NaCuSn2F10·2H2O (No. 1) / ML-GW (G0W0@HSE06) / predicted band gap 3.82 eV
SiTeRu2SeO8 (No. 8) / ML-r²SCAN+rVV10 / bulk modulus 73 GPa
CdSeTe (12.5% Te)/In0.3125Al0.6875As0.375Sb0.625 on a (001) InAs substrate / ML-HSE06 + spin-orbit coupling (remark: this method failed a lab check) / Ev(CdSe0.875Te0.125) - Ev(In0.3125Al0.6875As0.375Sb0.625) -0.86 eV
Si0.78B0.16Bi0.06O0.52N0.92 glass / ML-r²SCAN with HSE06's shift (remark: a learned potential made the glass; this method failed a lab check) / predicted optical band gap (Tauc) 4.09 eV
Li4PbCrO6(20-1) (No. 5), from the bulk band edges / ML-DFT (r2SCAN) / VBM depth below vacuum 4.95 eV
P63/mmc hafnium(10-10) on top of I-43d bismuth germanate (100) / ML-r²SCAN+rVV10 with HSE06 band edges (remark: this method failed a lab check) / Ec − EF at the interface 1.47 eV
Ga27As26N (No. 1), O replacing N, at the chemical potential limit most favorable to the defect / ML-r²SCAN with HSE06 band edges (remark: further charges may be stable) / formation energy with the Fermi level at midgap 0.58 eV
MgGeAsP (I212121) / ML-DFT (r2SCAN) / electron band mass 0.35 m₀
Al0.6875Ga0.3125Sb/Al0.625Ga0.375As0.1875Sb0.8125 on InAs(001) / ML-HSE06 + spin-orbit coupling (remark: this method failed a lab check) / Ec(Al0.625Ga0.375As0.1875Sb0.8125) - Ec(Al0.6875Ga0.3125Sb) -0.05 eV
La15NdSbO26 (No. 7) / ML-r²SCAN and HSE06 / static relative permittivity 23.2
Zr0.9B0.1O1.95–gallium nitride interface / ML-r²SCAN with hybrid band edges (remark: a learned potential made the glass; this method failed a lab check) / electron tunneling barrier 1.45 eV
KTe (No. 19) / ML-r²SCAN+rVV10 / mh* 1.37 m₀
HfOBr (2L) / ML-r²SCAN+rVV10 (remark: this method failed a lab check) / W_sep 0.253 J/m²
In0.1875Al0.125Ga0.6875As/In0.4375Ga0.5625As0.9375P0.0625 on a (001) GaAs substrate / ML-HSE06 + spin-orbit coupling (remark: this method failed a lab check) / Ec(In0.4375Ga0.5625As0.9375P0.0625) - Ec(In0.1875Al0.125Ga0.6875As) -0.25 eV
CsPd2Sb2(100) (No. 62) / ML-DFT (r2SCAN) / work function Φ 2.31 eV
Ga5Si16Te79 glass (at.%) / ML-hybrid DFT (HSE06) (remark: a learned potential made the glass) / predicted bandgap energy with band tails omitted 1.44 eV